ML estimates for real and hypothetical materials (not first-principles results).

At the ML-r2SCAN level, RbAlGeO4 [No. 159] shows an average electron effective mass of 0.46 m0.
According to ML-r²SCAN+rVV10, AgC5O3BrH4Te [No. 5] has an average electron effective mass of 2.55 m0.
According to ML-r²SCAN+rVV10, Fr2Ir3Se4 [Fmmm] has an average electron effective mass of 2.09 m0.
According to ML-r²SCAN+rVV10, CsNb4Br11 [No. 51] has an average electron effective mass of 3.0 m0.
At the ML-r²SCAN+rVV10 level, Rb4H2BrF [No. 10] shows an average electron effective mass of 0.60 m0.
According to ML-HSE06 with spin-orbit coupling where it matters, over all directions, RaAg2GeS4 [No. 23] has an average electron effective mass of 0.28 m0.
At the ML-r²SCAN+rVV10 level, K2ScGaBr6 [R3] shows an average electron effective mass of 3.8 m0.
According to ML-r²SCAN+rVV10, KPaS3 [No. 221] has an average electron effective mass of 3.9 m0.